Estimates, from a fitted model

compound | ML-estimated band gap [eV]
K2Hg3PbS5: 2.1
In0.9Ga0.1As: 0.48
SnSe1.27S0.73: 1.5
LiMoP0.85As0.15O6: 3.3
Al2Te2O: 2.8
Nd10Te14O: 1.1
Ag3MoSe4F (Pnma): 1.8
Mg0.9Ni0.1O: 5.0
Li2Tl0.6Ga1.4GeS6: 3.1
Ba3Y2(AsS4)4: 2.5
Ca2.91Co0.09SbN: 1.2
LaMnPSe: 1.0
La3SO6Cl3: 5.9
NaIn(ClO3)4: 6.1
Sr0.99La0.01SnO3: 4.3
Rb0.6K0.4IO3: 4.0
Mg3Fe2O5F2: 2.5
TmMnF3: 4.3
Li0.03Na0.97InSe2: 2.7
Si3Sb0.8N3.2: 3.0
KGdZnTe3: 2.0
Cs2Li2Tm3Br13: 5.2
Rb4Sn(PSe3)4: 2.0
VB(SeO4)2: 2.8
Na0.5GePb1.75S3.9O0.1: 2.1
La0.4Y0.6H3: 2.3
PbMo0.58W0.42O4: 3.6
Na2Ni(SnO3)2: 3.2
DyCr0.9Fe0.1O3: 2.7
V0.05Ta0.95O2F (Pm-3m): 3.9
Ba2SnSe2S2 (P21/m): 2.2
HgGa2Te3.8S0.2: 1.3